Properties predicted by machine learning for materials that may not exist

With ML-r2SCAN+rVV10 with HSE06 band edges, we obtain for hexagonal Tc (0001) on trirutile MgSb2O6 (101) (remark: this method failed a lab check) a φBn of 0.02 eV.
Calculations on a SbAsTe3(201) slab (space group #12) (from the bulk band edges) with ML-r2SCAN+rVV10 yield a valence band maximum below the vacuum level of 4.76 eV.